# Predictions of a model fitted to DFT for real and hypothetical materials

crystal  space group  theory  valence band DOS mass [mₑ]
V$_4$CoNiO$_{12}$  C2, monoclinic  ML-r²SCAN+U  7.6